Learned estimates of DFT results (not simulated directly)

* SnMg3 (space group R-3m): ML-r2SCAN+rVV10 elastic constant (C13) 29 GPa
* YNi2Al (space group P63/mmc): ML-r²SCAN elastic constant (C13) 65 GPa